Compound & Space group & Case & Method & Remark & Result \\
\hline
cadmium zinc iodide Cd$_{2}$ZnI$_{6}$ & Ccce & (010) surface & ML-r2SCAN+D4 & - & specific surface energy 0.09 J/m² \\
barium scandium sulfide BaSc$_{2}$S$_{4}$ & Pnma & - & ML-r2SCAN, without spin-orbit coupling, over all directions & - & CBM effective mass 0.64 mₑ \\
amorphous Ga$_{0.6}$Mg$_{0.4}$O$_{0.95}$P$_{0.24}$–4H-SiC interface & - & - & ML-r2SCAN with hybrid band edges & a learned potential made the glass; this method failed a lab check & conduction band discontinuity ΔE$_{c}$ (positive if higher in Ga$_{0.6}$Mg$_{0.4}$O$_{0.95}$P$_{0.24}$) -0.43 eV \\
amorphous Nb0.5Zr0.5O1.37N0.59 on 4H-SiC & - & - & ML-r2SCAN with hybrid band edges & a learned potential made the glass; this method failed a lab check & conduction band discontinuity ΔE$_{c}$ (positive if higher in Nb$_{0.5}$Zr$_{0.5}$O$_{1.37}$N$_{0.59}$) -0.81 eV \\
amorphous Si$_{33.5}$Sc$_{1.4}$O$_{57.3}$N$_{7.8}$ & - & - & ML-r²SCAN & a learned potential made the glass & energy of formation -2.66 eV atom⁻¹ \\
Ta-In compound Ta$_{3}$In & Pm$\bar{3}$n & (100) surface & ML-r²SCAN & - & specific surface energy 2.23 J/m² \\
SrCa2Zn2P4 & I4/m & P vacancy & ML-DD-RSH-CAM & further charges may be stable & (+1/0) thermodynamic transition level above the valence band edge 0.70 eV \\
bismuth niobium sulfide BiNb$_{4}$S$_{8}$ & P6$_{3}$/mmc & - & ML-r²SCAN & - & predicted bandgap 0.00 eV \\
Sn(100) coating on WO$_{3}$($\bar{1}$01) & - & - & ML-r2SCAN+rVV10 with HSE06 band edges & - & electron Schottky barrier 0.00 eV \\
Bi1 Ga1 O6 Sr1 Ti1 & R3 & - & ML-r2SCAN+U+rVV10 & - & shear elastic modulus 68 GPa \\
amorphous Al$_{0.9}$Ho$_{0.1}$O$_{1.5}$–Si interface & - & - & ML-r2SCAN with hybrid band edges & a learned potential made the glass; this method failed a lab check; 4f levels left out & conduction band discontinuity ΔE$_{c}$ (positive if higher in Al$_{0.9}$Ho$_{0.1}$O$_{1.5}$) 1.60 eV \\
VCrMn2 & P4/mmm & - & ML-r2SCAN, from the Fermi surface & - & average plasma frequency 4.79 eV \\
amorphous In$_{19.4}$Hf$_{13.1}$Al$_{4.9}$O$_{62.6}$ & - & - & ML-r2SCAN+rVV10 & a learned potential made the glass & tensile modulus 122 GPa \\
Ti-V-Mg compound TiV$_{2}$Mg & Immm & (011) surface & ML-r2SCAN+rVV10 & - & specific surface energy 1.88 J/m² \\
amorphous ZrO$_{2}$ covered by HfNi, with 7 interfacial O atoms per nm² & - & - & ML-r²SCAN & a learned potential made the glass & unrelaxed work of separation 4.03 J/m² \\
Sr23CdSi8O40 & P4 & - & ML-HSE & - & predicted bandgap 4.99 eV \\